Machine-learning estimates, not calculations

{"formula": "orthorhombic SrSn(001) deposited on α-BaCu2S2(100)", "xc": "ML-estimated r2SCAN+rVV10", "remark": "this method failed a lab check: work of separation", "separation work [J/m^2]": 1.45}
{"formula": "Pca21 HfO2(110) on Pnma SrGd2O4(001)", "xc": "ML-estimated r2SCAN+rVV10", "separation work [J/m^2]": 1.83}
{"formula": "I4/m Nb5Te4(110) on Cmcm LaRh(001)", "xc": "ML-estimated r2SCAN+rVV10", "separation work [J/m^2]": 1.33}
{"formula": "half-Heusler LiAlSi(110) deposited on rhombohedral LiCoO2(10-14)", "xc": "ML-estimated r2SCAN+rVV10", "separation work [J/m^2]": 1.88}
{"formula": "fluorite-type NiSi2(110) deposited on body-centered tetragonal In(001)", "xc": "ML-estimated r2SCAN+rVV10", "separation work [J/m^2]": 1.24}
{"formula": "Fd-3m HfMo2(111) on P-3m1 TiS2(0001)", "xc": "ML-estimated r2SCAN+rVV10", "remark": "this method failed a lab check: work of separation", "separation work [J/m^2]": 3}
{"formula": "fcc Pd(100) deposited on hexagonal WN(0001)", "xc": "ML-estimated r2SCAN+rVV10", "separation work [J/m^2]": 5.3}
{"formula": "Im-3m Mo(110) on F-43m ZnS(111)B", "xc": "ML-estimated r2SCAN+rVV10", "remark": "this method failed a lab check: work of separation", "separation work [J/m^2]": 2.28}
{"formula": "pyrochlore Bi2Ru2O7(100) deposited on cubic Ni3Ge(110)", "xc": "ML-estimated r2SCAN+rVV10", "separation work [J/m^2]": 2.45}
{"formula": "orthorhombic InOF(101) deposited on cubic CuI(110)", "xc": "ML-estimated r2SCAN+rVV10", "separation work [J/m^2]": 0.39}
{"formula": "I4/mmm Hf3Te2(001) on Pnma Ca2Sn(001)", "xc": "ML-estimated r2SCAN+rVV10", "remark": "this method failed a lab check: work of separation", "separation work [J/m^2]": 0.63}
{"formula": "orthorhombic AuSn4(010) deposited on δ-Ni2Si(101)", "xc": "ML-estimated r2SCAN+rVV10", "separation work [J/m^2]": 2.06}
{"formula": "marcasite-type CuSe2(010) deposited on orthorhombic TiGe2(111)", "xc": "ML-estimated r2SCAN+rVV10", "separation work [J/m^2]": 1.25}
{"formula": "NaCl-type ThGe(100) deposited on hexagonal NbN(10-10)", "xc": "ML-estimated r2SCAN+rVV10", "separation work [J/m^2]": 1.89}
{"formula": "Ni(111)/matlockite-structured BiOCl(001)", "xc": "ML-estimated r2SCAN+rVV10", "remark": "this method failed a lab check: a work of adhesion's change between two substrates", "ideal work of separation (W_sep) [J/m^2]": 0.52}
{"formula": "tetragonal PdHg(101) deposited on cubic BaSe(100)", "xc": "ML-estimated r2SCAN+rVV10", "remark": "this method failed a lab check: work of separation", "separation work [J/m^2]": 0.72}
{"formula": "I4/mcm CoSn2(110) on Fm-3m Mg2Ge(110)", "xc": "ML-estimated r2SCAN+rVV10", "remark": "this method failed a lab check: work of separation", "separation work [J/m^2]": 1.45}
{"formula": "P-62m Pt2Ge(10-10) on P2/c InTaO4(11-1)", "xc": "ML-estimated r2SCAN+rVV10", "remark": "this method failed a lab check: work of separation", "separation work [J/m^2]": 1.4}
{"formula": "tetragonal MoSi2(101) deposited on chalcopyrite CuInTe2(110)", "xc": "ML-estimated r2SCAN+rVV10", "remark": "this method failed a lab check: work of separation", "separation work [J/m^2]": 1.41}
{"formula": "Pb(111)/MoN-terminated δ-MoN-structured MoN(11−20)", "xc": "ML-estimated r2SCAN+rVV10", "remark": "this method has passed no lab check, and failed one on pairs that react", "ideal work of separation (W_sep) [J/m^2]": 1.73}
{"formula": "P213 PtAl(110) on R-3c AlF3(10-14)", "xc": "ML-estimated r2SCAN+rVV10", "remark": "this method failed a lab check: work of separation", "separation work [J/m^2]": 1.29}
{"formula": "cubic LaRu2(111) deposited on cubic ZrO2(111)", "xc": "ML-estimated r2SCAN+rVV10", "remark": "this method failed a lab check: work of separation", "separation work [J/m^2]": 1.42}
{"formula": "Im-3m W(110) on P-3m1 AgScSe2(0001)", "xc": "ML-estimated r2SCAN+rVV10", "remark": "this method failed a lab check: work of separation", "separation work [J/m^2]": 1.5}
{"formula": "cubic HfRu(100) deposited on β-KBiS2(11-20)", "xc": "ML-estimated r2SCAN+rVV10", "remark": "this method failed a lab check: work of separation", "separation work [J/m^2]": 2.45}